Neural-network predictions for real and hypothetical materials (not calculations):

Compound	Space group	Theory	Elastic stiffness constant C12 [GPa]
La2CoTiO6	P-1, triclinic	ML-r2SCAN+U	124
Hf3SnTe10	P4/nmm, tetragonal	ML-r2SCAN+rVV10	31
YbCaSb3	C2/m, monoclinic	ML-r2SCAN+rVV10	31
AuSc6Se5	C2/m, monoclinic	ML-DFT-r2SCAN	47
Mn2AlTaO6	R3	ML-r2SCAN+U	150
Nb2MgSb	Pnna, orthorhombic	ML-DFT-r2SCAN	84
LiMnPo2	P4/mmm	ML-DFT-r2SCAN	27
Cu3HgTe4	P-43m, cubic	ML-r2SCAN+rVV10	55